Estimated by a model fitted to DFT

surrogate HSE06 gives Ti migration by the interstitial mechanism in ZnO in P63mc (wurtzite, charge +4) a migration barrier of 1.53 eV.

ML-HSE06 predicts that In migration by the vacancy mechanism in SiC in P63mc (4H, on C's site, paired with a vacancy of C, charge +1) has a migration barrier of 6.74 eV.

ML-estimated HSE06 predicts that interstitial phosphorus (P_i) diffusion in Cu2O in Pn-3m (cuprite, 1+ charge state) has a migration barrier of 0.92 eV.

surrogate r2SCAN gives interstitial scandium (Sc_i) diffusion in Si3N4 in P6_3/m (β-phase, 1+ charge state) a migration barrier of 0.35 eV.

surrogate HSE06 gives interstitial tungsten (W_i) diffusion in MoS2 in P6_3/mmc (bulk 2H, 6+ charge state) a migration barrier of 1.62 eV.

ML-estimated HSE06 gives Pt migration by the interstitial mechanism in YF3 in Pnma (orthorhombic, charge 0) a migration barrier of 1.18 eV.

estimated r2SCAN gives vacancy-mediated iron diffusion on the titanium sublattice in Ti in P6_3/mmc (hcp) a migration barrier of 0.77 eV.

ML-r2SCAN gives Au migration by the vacancy mechanism in Rh in Fm-3m (fcc, on Rh's site, paired with a vacancy of Rh) a migration barrier of 1.8 eV.

ML-estimated r2SCAN gives S migration by the interstitial mechanism in ZnTe in F-43m (zinc-blende, charge 0) a migration barrier of 0.58 eV.

ML-r2SCAN gives As migration by the vacancy mechanism in C in Fd-3m (diamond-cubic, on C's site, paired with a vacancy of C, charge +2) a migration barrier of 9.37 eV.

estimated HSE06 gives interstitial sulfur (S_i) diffusion in Al2O3 in R-3c (corundum, neutral charge state) a migration barrier of 1.47 eV.

ML-r2SCAN gives interstitial molybdenum (Mo_i) diffusion in WS2 in P6_3/mmc (bulk 2H, neutral charge state) a migration barrier of 1.37 eV.

estimated HSE06 gives interstitial chromium (Cr_i) diffusion in ZrO2 in P2_1/c (monoclinic, 2+ charge state) a migration barrier of 2.64 eV.

estimated HSE06 predicts that vacancy-mediated nitrogen diffusion on the oxygen sublattice in HfO2 in P2_1/c (monoclinic, 1+ charge state) has a migration barrier of 2.34 eV.

surrogate r2SCAN predicts that interstitial fluorine (F_i) diffusion in TiSi2 in Fddd (C54) has a migration barrier of 0.9 eV.

estimated HSE06 predicts that Ni migration by the interstitial mechanism in SrTiO3 in I4/mcm (tetragonal, charge +2) has a migration barrier of 2.1 eV.